Surrogate-model predictions

Crystal  Space group  Case  Method  Remark  Result
beta-Si3N4  No. 176  substitutional lithium impurity at the silicon site adjacent to a substitutional rhenium impurity at the silicon site  ML-estimated hybrid DFT (HSE06)  shallow levels aren't counted  (2−/3−) thermodynamic transition level above the valence band edge 4.57 eV
beta-Ga2O3  -  substitutional lithium impurity at the gallium site adjacent to a substitutional tantalum impurity at the gallium site  estimated hybrid DFT (HSE06)  -  binding energy (Li_Ga[−] + Ta_Ga[2+] ⇌ (Li_Ga–Ta_Ga)[+], > 0 is attractive) 1.33 eV